Properties predicted by machine learning for real and hypothetical materials (not calculations):

[ML-r2SCAN] Cr4B3 [R-3m]: transverse sound speed = 5.6 km/s